Machine-learning estimates, not calculations

ML-HSE06 hybrid DFT gives Hf-site Al paired with O-site Si in m-HfO2 a binding energy of the complex (> 0 is attractive) for Al_{Hf}′ + Si_{O}′′ -> (Al_{Hf}-Si_{O})′′′ of 0.47 eV.